The (10-14) facet of LiAlC [R-3m] was studied in ML-r2SCAN meta-GGA, where its ionization energy equals 3.19 eV.

Vac_O⁰ in BaCaTe2O6 [Pmna] (O-rich chemical potentials) was studied in ML-r2SCAN meta-GGA, where its formation energy equals 2.86 eV.